This document contains no calculations or measurements, only machine-learned estimates of what each named method would give. Some random noise has been added.

The short answer is that the ML-predicted HSE06 association energy (energy released on pairing, with all species neutral) for quartz-type GeO2 containing the Hf_Ge substitutional defect and substitutional Zr on the Ge site as nearest neighbours is 1.0 eV.
Our ML-predicted HSE06 estimate of the pairing energy (isolated neutral defects minus neutral pair, positive if bound) for an interstitial Mn atom in the first coordination shell of a single P atom replacing Sb in zinc-blende GaSb is about 0.7 eV.
For the defect binding energy (pair and separate parts all uncharged, positive means bound) of vanadium at an interstitial site immediately neighbouring La at a site normally held by Si in Si3N4, ML-predicted HSE06 yields about 4.6 eV.
Based on ML-predicted HSE06, the defect-pair binding energy for interstitial Pd in the first coordination shell of the Cd monovacancy in CdTe (remark: all defects neutral) is estimated at 2.2 eV.
The table lists the ML-predicted HSE06 pair dissociation energy (energy needed to split the neutral pair into isolated neutral defects) for a pair of adjacent defects in zinc-blende GaP comprising an extra Na atom between lattice sites and one Mg atom in place of a host Ga atom as 2.4 eV.
Within the ML-predicted HSE06 approximation, the neutral-pair binding energy (positive when the pair is more stable than its separate neutral parts) for the Cd_Hf substitutional defect directly beside one Bi atom in place of a host O atom in polar orthorhombic HfO2 takes the value about 3.9 eV.
